To the reader: each result here is what a machine-learned model estimates the named functional would give, not a calculation or measurement. Some random noise has been added.

Entry for C on O's site next to Se on O's site in bixbyite In2O3 (Ia-3): surrogate DFT-HSE06 E$_{b}$ (> 0 is attractive) for neutral pair from neutral constituents = 0.9 eV.
If you need the binding energy of the complex for neutral pair from neutral constituents (energy released on pairing) for Mn on La's site next to interstitial Cr in hexagonal La2O3 (P-3m1), surrogate DFT-HSE06 gives about 4.2 eV.
In the surrogate DFT-HSE06 description of a defect pair of W-site Ru and the Mn interstitial in 2H-WS2 (#194), the Eb (energy cost of separating the pair) for neutral defects is 1.7 eV.
Within surrogate DFT-HSE06, the neutral-pair binding energy (positive when the pair is more stable than its separate neutral parts) for an adsorbed B atom adjacent to a single Te atom replacing Se in single-layer WSe₂ comes to about 0.8 eV.
The Eb (positive means attraction) for neutral pair from neutral constituents for a complex of lithium incorporated on the silicon sublattice and indium incorporated on the silicon sublattice in 3C-CSi (No. 216), according to surrogate DFT-HSE06, is about 0.2 eV.
For the S_Se-Ta_W complex in 2H-WSe2, we find the surrogate DFT-HSE06 binding energy Eb for neutral defects (energy released on pairing) to be 0.32 eV.
For the tin-gallium pair (Sn_Al–Ga_Al) in rhombohedral LaAlO3, we find the surrogate DFT-HSE06 binding energy (positive if they attract) (between neutral defects) to be about 0.5 eV.
If surrogate DFT-HSE06 is used for the (Au_Ga–Zn_Ga) defect complex in monoclinic gallia, the resulting association energy (positive means attraction) for neutral pair from neutral constituents is 0.9 eV.
Within the surrogate DFT-HSE06 approximation, the binding energy (neutral pair from neutral constituents, > 0 is attractive) for interstitial S next to interstitial Sc in theta-Al2O3 (C2/m) takes the value about 4.6 eV.
With surrogate DFT-HSE06, the binding energy of the complex (neutral pair from neutral constituents, > 0 is attractive) for the (Clᵢ–Mo_Y) defect complex in cubic yttrium sesquioxide (Ia-3) is 2.09 eV.
Property: binding energy (positive if they attract) (between neutral defects); system: the Vac$_\text{In}$–Ru$_\text{i}$ pair in zinc blende InP (F$\bar{4}$3m, #216); surrogate DFT-HSE06 value: 3.99 eV.
We consider the complex formed by a Pd substitutional on Sn and an Au interstitial in α-SnO, for which the surrogate DFT-HSE06 pair binding energy for neutral pair from neutral constituents (isolated defects minus complex) is 1.2 eV.
The entry for the S-C pair (S_i–C_B) in h-BN (P63/mmc) records the surrogate DFT-HSE06 Eb (neutral defects, > 0 is attractive) as 3.7 eV.
Modelling Sr on Ti's site next to interstitial W in anatase TiO2 (I41/amd) with surrogate DFT-HSE06, one finds that the complex binding energy (neutral defects, isolated defects minus complex) is about 4.4 eV.
